Surrogate-model predictions

ML-r²SCAN+rVV10 gives a film of rhombohedral AgScO₂ (0001) on tetragonal AlInP₂ (100) [zincblende (110)] a work of separation of 1.7 J/m².

ML-r²SCAN+rVV10 predicts that a film of δ-NbN (100) on tetragonal Rb₂CaH₄ (001) (remark: this method failed a lab check: work of separation) has a work of separation of 0.59 J/m².

ML-r²SCAN+rVV10 gives RuAl(110) on TiO2(110) (rutile structure) (remark: this method failed a lab check: a work of adhesion's change between two substrates) a work of separation of 1.64 J/m².

ML-r²SCAN+rVV10 gives a film of hexagonal LaGa₂ (0001) on hexagonal ZnS (0001)A (remark: this method failed a lab check: work of separation) a work of separation of 1.7 J/m².